ML estimates for real and hypothetical materials

When Ga1 Nb1 O4 [R-3m] is calculated with ML-DFT (r2SCAN), the low-frequency dielectric constant is 13.
We ran ML-hybrid DFT (HSE06) on TbO(OH) [P21/m] and found that its low-frequency dielectric constant is 14.